Neural-network predictions for possibly hypothetical materials (not calculations)

When the junction between Al0.8125Ga0.1875As0.6875P0.3125 and AlAs grown on GaAs(001) is calculated with ML-HSE06 with spin–orbit coupling (remark: this method failed a lab check), the ΔEc (AlAs relative to Al0.8125Ga0.1875As0.6875P0.3125) is 0.04 eV.
When amorphous As56Ga31W13 oxide is calculated with ML-r2SCAN+rVV10 (remark: a learned potential made the glass), the Young's modulus of elasticity is 46.1 GPa.
When amorphous Ge64Al36 oxide is calculated with ML-r2SCAN+rVV10 (remark: a learned potential made the glass), the mass per unit volume is 3.73 g/cm^3.
We ran ML-hybrid DFT (HSE06) on the (20-23) facet of LiSrSb [P63/mmc, no. 194] (from the bulk band edges) and found that its VBM depth below vacuum is 3.40 eV.